Machine-learning estimates, not calculations

| formula | space group | system | theory | remark | result |
|---|---|---|---|---|---|
| 4H-SiC | - | Mg_Si-N_i pair | ML-estimated HSE06 | shallow levels aren't counted | +1/0 charge-state transition energy above the VBM 0.57 eV |
| zinc-blende GaP | F-43m | Ta on Ga's site next to a vacancy of Ga | surrogate HSE06 | shallow levels aren't counted | energy of the -1/-2 transition above the valence band top 1.58 eV |